- ScPd<sub>2</sub>Ga contact to β-Ga<sub>2</sub>O<sub>3</sub> (001): ML-r²SCAN with HSE06 band edges (remark: this method failed a lab check) Schottky barrier Φ<sub>n</sub> 0.04 eV
- La<sub>2</sub>Sb contact to 3C-SiC (110): ML-r²SCAN with HSE06 band edges (remark: this method failed a lab check) Schottky barrier Φ<sub>n</sub> 0.61 eV
- Gd3Si5 on 6H-SiC(0001): ML-r²SCAN with HSE06 band edges (remark: this method failed a lab check; 4f levels left out) Schottky barrier Φ<sub>n</sub> 0.77 eV
- SrSi contact to diamond (111): ML-r²SCAN with HSE06 band edges (remark: this method failed a lab check) Schottky barrier Φ<sub>n</sub> 3.82 eV
- K contact to AlGaN<sub>2</sub> (0001): ML-r²SCAN with HSE06 band edges (remark: this method failed a lab check) Schottky barrier Φ<sub>n</sub> 0.52 eV
- MgEr on CdZnTe2(001): ML-r²SCAN with HSE06 band edges (remark: this method failed a lab check; 4f levels left out) Schottky barrier Φ<sub>n</sub> 0.32 eV
- ScGa<sub>3</sub> contact to α-Ga<sub>2</sub>O<sub>3</sub> (0001): ML-r²SCAN with HSE06 band edges (remark: this method failed a lab check) Schottky barrier Φ<sub>n</sub> 0.18 eV
- Be<sub>4</sub>B contact to GaSb (001): ML-r²SCAN with HSE06 band edges (remark: this method failed a lab check) Schottky barrier Φ<sub>n</sub> 0.27 eV
- YB<sub>12</sub> contact to AlAs (001): ML-r²SCAN with HSE06 band edges (remark: this method failed a lab check) Schottky barrier Φ<sub>n</sub> 0.68 eV
- LaRh<sub>3</sub> contact to GaN (000-1): ML-r²SCAN with HSE06 band edges (remark: this method failed a lab check) Schottky barrier Φ<sub>n</sub> 1.53 eV
- TaPt3 on Ga2AsP(110): ML-r²SCAN with HSE06 band edges (remark: this method failed a lab check) Schottky barrier Φ<sub>n</sub> 1.03 eV
- Y<sub>2</sub>Au contact to GaN (10-10): ML-r²SCAN with HSE06 band edges (remark: this method failed a lab check) Schottky barrier Φ<sub>n</sub> 0.94 eV
- V<sub>2</sub>AlC contact to Si (001): ML-r²SCAN with HSE06 band edges (remark: this method failed a lab check) Schottky barrier Φ<sub>n</sub> 0.41 eV
- ZrVSi contact to β-Ga<sub>2</sub>O<sub>3</sub> (001): ML-r²SCAN with HSE06 band edges (remark: this method failed a lab check) Schottky barrier Φ<sub>n</sub> -0.05 eV
- YSn<sub>3</sub> contact to GaN (0001): ML-r²SCAN with HSE06 band edges (remark: this method failed a lab check) Schottky barrier Φ<sub>n</sub> 1.18 eV
- Ag<sub>3</sub>Sb contact to GaN (000-1): ML-r²SCAN with HSE06 band edges (remark: this method failed a lab check) Schottky barrier Φ<sub>n</sub> 2.21 eV